Estimates from a network trained on simulations for known or invented materials (not calculations)

ML-r2SCAN run on SrLiGeSi₂N₅ (space group P2₁, no. 4), (20-1) facet finished: E_surf = 1.50 J m-2
ML-LDA run on LaTi6Ge3Rh11 (space group Pmm2) finished: bulk modulus = 206 GPa
ML-r2SCAN+U run on Mn₂SbO₆P (space group Pnma, no. 62) finished: me* = 0.75 m0
an ML model of an optimally tuned hybrid with spin-orbit coupling run on In₃YO₆ (space group R-3, no. 148) finished: predicted VBM–CBM gap = 4.07 eV